Machine-learning estimates (not calculations)

Calculations on TlCd₃ (Imm2) with ML-r²SCAN yield a least unscreened plasma energy over polarisations of 6.61 eV.
Calculations on LaGePa (Pnma) with ML-r²SCAN yield a least unscreened plasma energy over polarisations of 1.52 eV.
Calculations on Ba₂CaAl₃Sn₄ (P-4m2) with ML-r²SCAN yield a least unscreened plasma energy over polarisations of 1.45 eV.
With ML-r²SCAN, we obtain for Al12PtGa3 (Pmmm) a least unscreened plasma energy over polarisations of 5.99 eV.
Calculations on Sr₄Hf₄Ti₆Cd₁₅In₆ (P-4m2) with ML-r²SCAN yield a least unscreened plasma energy over polarisations of 1.10 eV.
With ML-r²SCAN, we obtain for Sr₂CoPd₃Sb₄ (P-4m2) a least unscreened plasma energy over polarisations of 1.93 eV.
Calculations on Ba6Ni5As (Immm) with ML-r²SCAN yield a least unscreened plasma energy over polarisations of 1.32 eV.
With ML-r²SCAN, we obtain for Hf₂ZnCa₂ (P4/mbm) a least unscreened plasma energy over polarisations of 1.49 eV.
With ML-r²SCAN, we obtain for TiCoAs (Pnma) a least unscreened plasma energy over polarisations of 1.03 eV.
With ML-r²SCAN, we obtain for Zr₄TiPd (P4/mcc) a least unscreened plasma energy over polarisations of 2.06 eV.
Calculations on La5Au4Al (P4/mmm) with ML-r²SCAN yield a least unscreened plasma energy over polarisations of 3.55 eV.
With ML-r²SCAN, we obtain for ScCuDyAg (P4mm) a least unscreened plasma energy over polarisations of 4.22 eV.